Predictions of a model fitted to DFT for possibly hypothetical materials (not calculations):

Crystal  Functional  Remark  Electron barrier from the first layer into the second [eV]
junction between AlP and In$_{0.3125}$Al$_{0.5}$Ga$_{0.1875}$As$_{0.25}$P$_{0.75}$, strained to GaAs (001)  ML-HSE06+SOC  this method failed a lab check  0.47